crystal  functional  remark  electron barrier from the first layer into the second [eV]
AlxGa1−xAs (x = 0.8125)/AlAs1−xPx (x = 0.1875) interface, pseudomorphic on In0.125Ga0.875As(001)  ML-HSE06 with spin–orbit coupling  this method failed a lab check  -0.21